Machine-learning estimates, not calculations

Task: estimate the surrogate r2SCAN+rVV10 result for Re(10-11) on top of Ca3V2O8(201) (remark: this method failed a lab check: work of separation).
Answer: work of separation W_sep 1.85 J/m2